crystal, symmetry, case, method, VBM depth below vacuum [eV]
Zr3TeO8, P21/c, (100) surface, ML-r2SCAN+rVV10, 6.08
KAuCa2S4 (potassium gold calcium sulfide), P-3m1, (01-11) surface, ML-r2SCAN+rVV10, 4.78